Estimates from a network trained on simulations for possibly hypothetical materials (not calculations)

We ran ML-DFT-r2SCAN on monoclinic N5Ni2 in C2/c and found that its enthalpy of formation is 0.26 eV per atom.

When trigonal Hf6Ga3Co2Sn4S3 in P3m1 is calculated with ML-DFT-r2SCAN, the enthalpy of formation is -0.76 eV per atom.

We ran ML-r2SCAN+U on rhombohedral La3YbO6 in R-3 and found that its enthalpy of formation is -3.70 eV per atom.

When orthorhombic Nd3Ga2Si3 in Cmcm is calculated with ML-DFT-r2SCAN, the enthalpy of formation is -0.73 eV per atom.